# A fitted model's guesses for materials that may not exist

the La<sub>x</sub>Bi<sub>1−x</sub>ScO<sub>3</sub> (x = 0.5)/BiScO<sub>3</sub> heterojunction, coherently strained to (001)-oriented Ba<sub>0.5</sub>Ca<sub>0.5</sub>Zr<sub>0.25</sub>Hf<sub>0.75</sub>O<sub>3</sub> was studied in an ML model of a dielectric-dependent hybrid with spin–orbit coupling (remark: this method failed a lab check), where its CBO (BiScO<sub>3</sub> − La<sub>0.5</sub>Bi<sub>0.5</sub>ScO<sub>3</sub>) equals -0.29 eV.
Within ML-r²SCAN, the CrPaS<sub>6</sub>Sr<sub>2</sub>(010) surface [P2<sub>1</sub>/c, No. 14] is found to have a surface energy σ of 0.71 J/m².
Within ML-r²SCAN, Cl<sub>12</sub>Cu<sub>3</sub>Li<sub>3</sub>Mg<sub>3</sub>P<sub>8</sub>Se<sub>6</sub> [P222<sub>1</sub>, No. 17] is found to have a CBM effective mass of 3.6 mₑ.
Within ML-r²SCAN, the Fe<sub>3</sub>Li<sub>3</sub>ReRh<sub>6</sub>Zr<sub>8</sub>(001) surface [P4mm, No. 99] is found to have an E<sub>vac</sub> − E<sub>F</sub> of 2.76 eV.